Neural-network predictions for materials that may not exist (not first-principles results)

## Mn₆Si₂B [No. 189]
ML-DFT (r2SCAN) results
permittivity at 633 nm (ε2): 20.8

## RhAsSe [No. 198]
ML-DFT (r2SCAN) results
predicted least direct gap: 1.49 eV